formula, functional, remark, Ec − EF at the interface [eV]
tetragonal Fe2B(101) contact on tetragonal CaMoO4(101), ML-r2SCAN+rVV10 with HSE06 band edges, this method failed a lab check, 0.75
P63/mmc Co(0001) on Fm-3m Rb2PtCl6(111), ML-r2SCAN+rVV10 with HSE06 band edges, this method failed a lab check, 0.53